Approximate values from a learned model for known or invented materials (not calculations)

ML-r²SCAN+rVV10 run on melt-quenched amorphous (Ta2O5)0.458(Y2O3)0.28(Al2O3)0.131(TiO2)0.131 (remark: a learned potential made the glass) finished: elastic modulus (E) = 107 GPa
ML-r²SCAN+rVV10 run on amorphous Zr27As26Se47 (remark: a learned potential made the glass) finished: E_form = -0.9 eV atom⁻¹
ML-r²SCAN run on body-centered cubic quicksilver, dilute solid solution of lanthanum finished: solution enthalpy referenced to the pure solute element = -2.0 eV
ML-r²SCAN run on Ho3Sc2S6 (C2/m), holmium–scandium anti-site defect pair, charge: 0 finished: energy cost of swapping two nearby atoms = 0.0 eV
ML-HSE06 run on YSiHBrF3 (P-1) finished: predicted band gap = 3.5 eV
ML-r²SCAN run on H2VNbO6 (P2_1/c) finished: ε_∞ = 4.8
ML-r²SCAN run on Sr3LaH9 (P3m1) finished: predicted band gap = 1.9 eV
an ML model of a dielectric-dependent hybrid with spin–orbit coupling run on Ba0.5Ca0.5Zr0.75Ge0.25O3/LaScO3 on PbHf0.5Sn0.5O3(001) (remark: this method failed a lab check) finished: conduction band discontinuity ΔE_c (positive if higher in LaScO3) = 0.9 eV
ML-r²SCAN with HSE06 band edges run on HfMo3O11 (P6_322), F_{O}, defect formation energy minimized over growth conditions (remark: further charges may be stable) finished: formation energy (E_F = E_g/2) = -0.3 eV
ML-r²SCAN+rVV10 run on melt-quenched amorphous (ZnO)0.701(Ga2O3)0.247(Al2O3)0.052 (remark: a learned potential made the glass) finished: E_form = -1.9 eV atom⁻¹
ML-HSE06 run on Mn(Ge3H6O)2(SGeN)2 (P-1) finished: predicted band gap = 2.3 eV
ML-r²SCAN+rVV10 run on Rh2RuOs (Fm-3m), (221)-oriented surface finished: E_vac − E_F = 5.0 eV
ML-r²SCAN+rVV10 with HSE06 band edges run on Pb(111)/lithiophosphate-structured Li3PO4(010) finished: Schottky barrier Φ_n = 4.4 eV
ML-r²SCAN run on La14Sc24GaPt28 (P2_1/c) finished: predicted band gap = 0.0 eV
ML-r²SCAN run on Cu2PdF6 (C2/c) finished: electron band mass = 6 m_0
ML-r²SCAN run on SbTe2S6 (Fmm2), (131)-oriented surface finished: E_vac − E_F = 5.1 eV